Surrogate-model predictions

Task: estimate the estimated DFT-HSE06 result for the Al-Zn pair (AlGe–ZnGe) in diamond-cubic germanium.
Answer: binding energy of the complex (Al_Ge′ + Zn_Ge′′ + 2 h⁺ -> (Al_Ge–Zn_Ge)′, > 0 is attractive) -0.13 eV

Q: What does ML-DFT-HSE06 give for the Hf-Fe pair (Hf_Ga–Feᵢ) in ZB gallium arsenide (remark: shallow levels aren't counted)?
A: The (+2/+1) defect level above the top of the valence band is 0.41 eV.

Task: estimate the estimated DFT-HSE06 result for Li on Ge's site next to a vacancy of Ge in alpha-quartz GeO2 [P3121].
Answer: binding energy of the complex (Li_Ge× + V_Ge× -> (Li_Ge–V_Ge)×, > 0 is attractive) 2.96 eV

Task: estimate the surrogate DFT-HSE06 result for Al on Mo's site next to P on S's site in 2H-MoS2 [P63/mmc].
Answer: binding energy of the complex (neutral pair from neutral constituents, > 0 is attractive) 0.5 eV

Task: estimate the surrogate DFT-HSE06 result for the Be-Be pair (BeIn–BeIn) in bixbyite indium oxide [No. 206] (remark: shallow levels aren't counted).
Answer: (+2/+1) defect level above the top of the valence band 0.74 eV

Q: What does estimated DFT-HSE06 give for the Ga-Na pair (GaSn–NaSn) in rutile tin dioxide?
A: The binding energy of the complex (EF = Ev + Eg/2, > 0 is attractive) is 0.32 eV.

Q: What does surrogate DFT-HSE06 give for the Na-Ta pair (NaAl–TaAl) in α-alumina [No. 167]?
A: The binding energy of the complex (Na_Al′′ + Ta_Al• -> (Na_Al–Ta_Al)′, > 0 is attractive) is 1.16 eV.

Task: estimate the ML-predicted DFT-HSE06 result for the B-vacancy pair (BHf–VHf) in ferroelectric orthorhombic hafnium oxide.
Answer: binding energy of the complex (B_Hf′ + V_Hf× -> (B_Hf–V_Hf)′, > 0 is attractive) 1.19 eV

Task: estimate the ML-predicted DFT-HSE06 result for In on Hf's site next to Si on Hf's site in HfZrO4 [Pc] (an ordered alloy) (remark: shallow levels aren't counted).
Answer: (+1/0) defect level above the top of the valence band 0.65 eV

Q: What does ML-DFT-HSE06 give for the vacancy-Ni pair (V_Si–Niᵢ) in diamond cubic silicon?
A: The binding energy of the complex (V_Si′ + Niᵢ× -> (V_Si–Niᵢ)′, > 0 is attractive) is 1.48 eV.

Task: estimate the ML-estimated DFT-HSE06 result for P on Si's site next to interstitial K in alpha-quartz SiO2 [P3221] (remark: shallow levels aren't counted).
Answer: (0/-2) defect level above the top of the valence band 7.41 eV

Q: What does surrogate DFT-HSE06 give for Se on O's site next to interstitial Cr in ceria (CeO2) [Fm-3m] (remark: shallow levels aren't counted)?
A: The (+3/+2) defect level above the top of the valence band is 1.96 eV.

Task: estimate the ML-estimated DFT-HSE06 result for the C-F pair (CBe–FO) in wurtzite beryllium oxide [No. 186] (remark: shallow levels aren't counted).
Answer: (-1/-2) defect level below the bottom of the conduction band 2.16 eV

Q: What does surrogate DFT-HSE06 give for the vacancy-Cr pair (V_O–Crᵢ) in sinoite (disilicon dinitride oxide)?
A: The binding energy of the complex (EF = Ev + Eg/2, > 0 is attractive) is 1.39 eV.

Q: What does estimated DFT-HSE06 give for the Be-F pair (Be_La–Fᵢ) in hexagonal lanthanum oxide?
A: The binding energy of the complex (Be_La′′′ + Fᵢ′ -> (Be_La–Fᵢ)′′′′, > 0 is attractive) is 0.08 eV.

Task: estimate the ML-predicted DFT-HSE06 result for the Be-O pair (BeC–OC) in 4H-silicon carbide.
Answer: binding energy of the complex (Be_C′′ + O_C× -> (Be_C–O_C)′′, > 0 is attractive) 0.85 eV

Q: What does estimated DFT-HSE06 give for the P-Sb pair (PN–SbGa) in wurtzite gallium nitride [No. 186]?
A: The binding energy of the complex (P_N× + Sb_Ga•• -> (P_N–Sb_Ga)••, > 0 is attractive) is 0.03 eV.

Task: estimate the surrogate DFT-r2SCAN result for Be migration by the interstitial mechanism in C [Fd-3m] (diamond-cubic, charge +2).
Answer: migration barrier 1.25 eV

Q: What does ML-predicted DFT-HSE06 give for the C-K pair (CO–KGa) in monoclinic gallium oxide (remark: shallow levels aren't counted)?
A: The (-1/-2) defect level above the top of the valence band is 3.96 eV.

Task: estimate the ML-estimated DFT-HSE06 result for Hf diffusing interstitially in bixbyite yttrium oxide [No. 206] (+2 charge state).
Answer: migration barrier 2.11 eV

Q: What does ML-DFT-HSE06 give for Mo on B's site next to interstitial Fe in h-BN [P63/mmc]?
A: The binding energy of the complex (neutral pair from neutral constituents, > 0 is attractive) is 2 eV.

Q: What does ML-DFT-HSE06 give for the vacancy-vacancy pair (VO–VSi) in zircon-type hafnium silicate (remark: shallow levels aren't counted)?
A: The (-2/-3) defect level above the top of the valence band is 5.49 eV.

Q: What does estimated DFT-r2SCAN give for Pd migration by the interstitial mechanism in AlAs [F-43m] (zinc-blende, charge 0)?
A: The migration barrier is 0.39 eV.

Q: What does estimated DFT-HSE06 give for Co diffusing interstitially in wurtzite zinc oxide [No. 186] (neutral)?
A: The migration barrier is 0.47 eV.